{"compound": "RbBaAs3", "space_group": "C2/m", "system": "As self-interstitial", "method": "ML-r²SCAN+rVV10 with HSE06 band edges", "remark": "further charges may be stable", "transition level ε(0/−) measured from the VBM [eV]": 0.61}
{"compound": "BiTaO4", "space_group": "P2/c", "system": "substitutional Pb impurity at the Bi site", "method": "ML-hybrid DFT (HSE06)", "remark": "further charges may be stable", "transition level ε(0/−) measured from the VBM [eV]": 0.78}
{"compound": "SrCuTeF", "space_group": "P4/nmm", "system": "Li on Sr's site", "method": "ML-hybrid DFT (HSE06)", "remark": "further charges may be stable", "transition level ε(0/−) measured from the VBM [eV]": 0.03}
{"compound": "As2Se2S", "space_group": "C2/m", "system": "substitutional Hf impurity at the S site", "method": "ML-r²SCAN+rVV10 with HSE06 band edges", "remark": "further charges may be stable", "transition level ε(0/−) measured from the VBM [eV]": 0.75}
{"compound": "Ga4SiO8", "space_group": "C2/m", "system": "N on Si's site", "method": "ML-r²SCAN with HSE06 band edges", "remark": "further charges may be stable", "transition level ε(0/−) measured from the VBM [eV]": 2.60}
{"compound": "HfN3", "space_group": "Cm", "system": "substitutional Ge impurity at the N site", "method": "ML-DD-RSH-CAM", "remark": "further charges may be stable", "transition level ε(0/−) measured from the VBM [eV]": 1.25}
{"compound": "Li5ReO6", "space_group": "C2/m", "system": "Li vacancy", "method": "ML-r²SCAN with HSE06 band edges", "remark": "further charges may be stable", "transition level ε(0/−) measured from the VBM [eV]": 1.23}
{"compound": "Cu2CdSnSe2S2", "space_group": "C2", "system": "N on Se's site", "method": "ML-DD-RSH-CAM", "remark": "further charges may be stable", "transition level ε(0/−) measured from the VBM [eV]": 0.79}
{"compound": "double perovskite Ca2ScSbO6", "system": "substitutional Li impurity at the Ca site", "method": "ML-DD-RSH-CAM", "remark": "further charges may be stable", "transition level ε(0/−) measured from the VBM [eV]": 1.98}
{"compound": "As2Se3", "space_group": "R-3m", "system": "substitutional Cr impurity at the Se site", "method": "ML-r²SCAN with HSE06 band edges", "remark": "further charges may be stable", "transition level ε(0/−) measured from the VBM [eV]": 0.27}
{"compound": "HgFe2Se3", "space_group": "Cc", "system": "substitutional Li impurity at the Fe site", "method": "ML-r²SCAN+rVV10 with HSE06 band edges", "remark": "further charges may be stable", "transition level ε(0/−) measured from the VBM [eV]": 0.36}
{"compound": "Cs2NaScF6", "space_group": "Fm-3m", "system": "substitutional Te impurity at the F site", "method": "ML-hybrid DFT (HSE06)", "remark": "further charges may be stable", "transition level ε(0/−) measured from the VBM [eV]": 5.35}
{"compound": "TiO2", "space_group": "Pca21", "system": "N on O's site", "method": "ML-DD-RSH-CAM", "remark": "further charges may be stable", "transition level ε(0/−) measured from the VBM [eV]": 2.22}
{"compound": "Ca3SiO", "space_group": "Imma", "system": "N on O's site", "method": "ML-hybrid DFT (HSE06)", "remark": "further charges may be stable", "transition level ε(0/−) measured from the VBM [eV]": 0.00}
{"compound": "Rb2Ni2CoS4", "space_group": "Fmmm", "system": "Ni monovacancy", "method": "ML-r²SCAN+rVV10 with HSE06 band edges", "remark": "further charges may be stable", "transition level ε(0/−) measured from the VBM [eV]": 1.18}
{"compound": "Ba2TeO5", "space_group": "Pnma", "system": "substitutional F impurity at the O site", "method": "ML-hybrid DFT (HSE06)", "remark": "further charges may be stable", "transition level ε(0/−) measured from the VBM [eV]": 2.92}
{"compound": "Tl2Cr2SnS6", "space_group": "P-31m", "system": "substitutional N impurity at the S site", "method": "ML-hybrid DFT (HSE06)", "remark": "further charges may be stable", "transition level ε(0/−) measured from the VBM [eV]": 0.22}
{"compound": "GeO2", "space_group": "P3121", "system": "Al on Ge's site", "method": "ML-hybrid DFT (HSE06)", "remark": "further charges may be stable", "transition level ε(0/−) measured from the VBM [eV]": 1.45}
{"compound": "BaB12H12", "space_group": "C2/m", "system": "H monovacancy", "method": "ML-DD-RSH-CAM", "remark": "further charges may be stable", "transition level ε(0/−) measured from the VBM [eV]": 6.28}
{"compound": "Ag2CdSnSe3S", "space_group": "Cm", "system": "V on Sn's site", "method": "ML-hybrid DFT (HSE06)", "remark": "further charges may be stable", "transition level ε(0/−) measured from the VBM [eV]": 0.50}
{"compound": "TiSnO4", "space_group": "I4_1md", "system": "substitutional N impurity at the O site", "method": "ML-r²SCAN with HSE06 band edges", "remark": "further charges may be stable", "transition level ε(0/−) measured from the VBM [eV]": 1.61}
{"compound": "CuMg2AlTe4", "space_group": "I-42m", "system": "Te monovacancy", "method": "ML-DD-RSH-CAM", "remark": "further charges may be stable", "transition level ε(0/−) measured from the VBM [eV]": 2.38}
{"compound": "V2CrO8", "space_group": "Cm", "system": "V on Cr's site", "method": "ML-DD-RSH-CAM", "remark": "further charges may be stable", "transition level ε(0/−) measured from the VBM [eV]": 2.10}
{"compound": "MgSnP2", "space_group": "C222_1", "system": "P monovacancy", "method": "ML-hybrid DFT (HSE06)", "remark": "further charges may be stable", "transition level ε(0/−) measured from the VBM [eV]": 1.16}
{"compound": "Mg3MoO6", "space_group": "R-3", "system": "interstitial Cu atom", "method": "ML-DD-RSH-CAM", "remark": "further charges may be stable", "transition level ε(0/−) measured from the VBM [eV]": 4.99}
{"compound": "CuAl3As2Te2", "space_group": "P-4m2", "system": "Cu vacancy", "method": "ML-r²SCAN with HSE06 band edges", "remark": "further charges may be stable", "transition level ε(0/−) measured from the VBM [eV]": 0.08}
{"compound": "Aurivillius-phase SrBi2Nb2O9", "space_group": "Cmc2_1", "system": "Nb monovacancy", "method": "ML-hybrid DFT (HSE06)", "remark": "further charges may be stable", "transition level ε(0/−) measured from the VBM [eV]": 1.37}
{"compound": "CsGeBO4", "space_group": "I-4", "system": "Ge monovacancy", "method": "ML-hybrid DFT (HSE06)", "remark": "further charges may be stable", "transition level ε(0/−) measured from the VBM [eV]": 3.00}
{"compound": "NaZnN", "space_group": "P4/nmm", "system": "Na antisite on the Zn site", "method": "ML-hybrid DFT (HSE06)", "remark": "further charges may be stable", "transition level ε(0/−) measured from the VBM [eV]": 0.31}
{"compound": "Ba3Zr2O7", "space_group": "I4/mmm", "system": "Nb on Zr's site", "method": "ML-hybrid DFT (HSE06)", "remark": "further charges may be stable", "transition level ε(0/−) measured from the VBM [eV]": 4.45}
{"compound": "cubic spinel NiRh2O4", "system": "substitutional N impurity at the O site", "method": "ML-hybrid DFT (HSE06)", "remark": "further charges may be stable", "transition level ε(0/−) measured from the VBM [eV]": 1.22}
{"compound": "Ca3HfZr2N6", "space_group": "C2/m", "system": "substitutional Li impurity at the Ca site", "method": "ML-hybrid DFT (HSE06)", "remark": "further charges may be stable", "transition level ε(0/−) measured from the VBM [eV]": 0.00}